The ML-estimated bandgap of ZnAl0.8B0.2AsSe is usually quoted as 2.52 electron-volts.

The ML-estimated bandgap of Zr0.95Ba0.05O2 is usually quoted as 4.95 electron-volts.

The ML-estimated bandgap of Al1.98Fe0.02O3 is usually quoted as 5.60 electron-volts.

The ML-estimated bandgap of B0.05Al0.95N is usually quoted as 6.22 electron-volts.

The ML-estimated bandgap of C0.1N1.9 is usually quoted as 7.40 electron-volts.

The ML-estimated bandgap of Li3B3H2O7 is usually quoted as 7.60 electron-volts.

The ML-estimated bandgap of K6AlSb3 is usually quoted as 0.91 electron-volts.

The ML-estimated bandgap of aluminum vanadate is usually quoted as 3.27 electron-volts.